Task: estimate the ML-r²SCAN+rVV10 with HSE06 band edges result for the NbC(100)–1L-MoSi₂N₄ interface (remark: this method failed a lab check).
Answer: electron injection barrier 0.05 eV

Task: estimate the ML-r²SCAN+rVV10 with HSE06 band edges result for the Zn(0001)–1L-ZrS₃ interface (remark: this method failed a lab check).
Answer: electron injection barrier 0.09 eV

Q: What does ML-r²SCAN+rVV10 with HSE06 band edges give for monolayer phosphorene on Al(111) (remark: this method failed a lab check)?
A: The electron injection barrier is 0.41 eV.

Q: What does ML-r²SCAN+rVV10 with HSE06 band edges give for the VTe₂–1L-WS₂ interface (remark: this method failed a lab check)?
A: The electron injection barrier is 1.06 eV.

Task: estimate the ML-r²SCAN+rVV10 with HSE06 band edges result for the Bi(0001)–1L-GaS interface (remark: this method failed a lab check).
Answer: electron injection barrier 0.48 eV

Q: What does ML-r²SCAN+rVV10 with HSE06 band edges give for monolayer GeS on Mo(100) (remark: this method failed a lab check)?
A: The electron injection barrier is 1.09 eV.

Q: What does ML-r²SCAN+rVV10 with HSE06 band edges give for monolayer ZrS3 on Ca2N (remark: this method failed a lab check)?
A: The electron injection barrier is 0.19 eV.

Task: estimate the ML-r²SCAN+rVV10 with HSE06 band edges result for monolayer WSSe (Se side down) on Al(110) (remark: this method failed a lab check).
Answer: electron injection barrier 0.69 eV